Surrogate-model predictions

compound & system & theory & diffusion barrier [eV] \\
\hline
SiC & interstitially diffusing Ru in charge state 0, 3C & ML-predicted r2SCAN & 2.66 \\